{"compound": "film of rhombohedral B6As(10-11) on TiSi2(010) (Cmcm)", "method": "ML-r2SCAN+rVV10", "remark": "this method failed a lab check", "work of separation [J/m²]": 3.50}
{"compound": "R-3m Ba3V2O8(0001) on Fm-3m BaS(100)", "method": "ML-r2SCAN+rVV10", "remark": "this method failed a lab check", "work of separation [J/m²]": 0.47}
{"compound": "film of monoclinic As2Te3(001) on tetragonal La2O2Te(103), coincidence cell 4", "method": "ML-r2SCAN+rVV10", "remark": "this method failed a lab check", "work of separation [J/m²]": 0.43}
{"compound": "film of cubic K2O(110) on tetragonal CuInS2(110), coincidence cell 2", "method": "ML-r2SCAN+rVV10", "remark": "this method failed a lab check", "work of separation [J/m²]": 1.25}